monolayer HfSe2 on Ti3C2Cl2 | ML-r2SCAN+rVV10 with HSE06 band edges (remark: this method failed a lab check) | electron barrier: 0.2 eV
V(110)/1L-InSe contact | ML-r2SCAN+rVV10 with HSE06 band edges (remark: this method failed a lab check) | electron barrier: 0.9 eV
Mo(110)/1L-GaSe contact | ML-r2SCAN+rVV10 with HSE06 band edges (remark: this method failed a lab check) | electron barrier: 0.9 eV
Fe(110)/1L-MoSSe (Se side down) contact | ML-r2SCAN+rVV10 with HSE06 band edges (remark: this method failed a lab check) | electron barrier: 0.9 eV
monolayer phosphorene on ZrSiSe | ML-r2SCAN+rVV10 with HSE06 band edges (remark: this method failed a lab check) | electron barrier: 0.9 eV
monolayer ZrS3 on W(110) | ML-r2SCAN+rVV10 with HSE06 band edges (remark: this method failed a lab check) | electron barrier: 0.0 eV
Fe(110)/1L-MoTe2 contact | ML-r2SCAN+rVV10 with HSE06 band edges (remark: this method failed a lab check) | electron barrier: 0.7 eV
monolayer SnS on Ta(111) | ML-r2SCAN+rVV10 with HSE06 band edges (remark: this method failed a lab check) | electron barrier: 0.9 eV
monolayer PdS2 on graphite | ML-r2SCAN+rVV10 with HSE06 band edges (remark: this method failed a lab check) | electron barrier: 0.7 eV
monolayer WSSe (Se side down) on Ru(0001) | ML-r2SCAN+rVV10 with HSE06 band edges (remark: this method failed a lab check) | electron barrier: 1.0 eV
monolayer Bi2Se3 on Zn(10-10) | ML-r2SCAN+rVV10 with HSE06 band edges (remark: this method failed a lab check) | electron barrier: -0.8 eV
PdTe2/1L-MoSe2 contact | ML-r2SCAN+rVV10 with HSE06 band edges (remark: this method failed a lab check) | electron barrier: 0.9 eV
VSe2/1L-ZrSe2 contact | ML-r2SCAN+rVV10 with HSE06 band edges (remark: this method failed a lab check) | electron barrier: 0.4 eV
monolayer GeSe on ZrC(100) | ML-r2SCAN+rVV10 with HSE06 band edges (remark: this method failed a lab check) | electron barrier: 1.1 eV
Ru(0001)/1L-HfSe2 contact | ML-r2SCAN+rVV10 with HSE06 band edges (remark: this method failed a lab check) | electron barrier: 0.3 eV
Ta2Se/1L-GaSe contact | ML-r2SCAN+rVV10 with HSE06 band edges (remark: this method failed a lab check) | electron barrier: 0.5 eV
MoSi2(110)/1L-PtS2 contact | ML-r2SCAN+rVV10 with HSE06 band edges (remark: this method failed a lab check) | electron barrier: 1.0 eV
Hf(10-10)/1L-MoSSe (Se side down) contact | ML-r2SCAN+rVV10 with HSE06 band edges (remark: this method failed a lab check) | electron barrier: 0.9 eV
monolayer Bi2Te3 on TiSe2 | ML-r2SCAN+rVV10 with HSE06 band edges (remark: this method failed a lab check) | electron barrier: 0.3 eV
monolayer GaSe on Pd(100) | ML-r2SCAN+rVV10 with HSE06 band edges (remark: this method failed a lab check) | electron barrier: 1.2 eV
Ga(010)/1L-ZrS2 contact | ML-r2SCAN+rVV10 with HSE06 band edges (remark: this method failed a lab check) | electron barrier: 0.4 eV
graphite/1L-TiS3 contact | ML-r2SCAN+rVV10 with HSE06 band edges (remark: this method failed a lab check) | electron barrier: 0.3 eV
In(101)/1L-ZrSe2 contact | ML-r2SCAN+rVV10 with HSE06 band edges (remark: this method failed a lab check) | electron barrier: 0.2 eV
monolayer SnSe2 on IrO2(110) | ML-r2SCAN+rVV10 with HSE06 band edges (remark: this method failed a lab check) | electron barrier: 0.5 eV